Estimates, from a fitted model

For each compound: ML-estimated shear wave velocity [km·s⁻¹]; ML-estimated total thermal conductivity [W/(m K)]
zinc barium gallium selenide Zn₀.₉₆Ba₀.₀₄Ga₂Se₄: 2.2, 2.75
Cu2.95Ag0.05SbSe4: 2.0, 2.43
InGeO₃ (space group R3̄): 3.0, 16.2
thulium aluminum gold oxide Tm₆AlAu₇O₂₁: 2.4, 3.18
potassium zinc copper antimonide K₈Zn₁₅.₄₉Cu₂.₅₁Sb₂₈ (space group Pm3̄n): 1.9, 3.44
Mg₃Ge₃Pb₂O₈: 2.7, 3.06
Sc2Bi4S9: 2.0, 0.83
B₄Nb₂O₁₁: 3.9, 6.3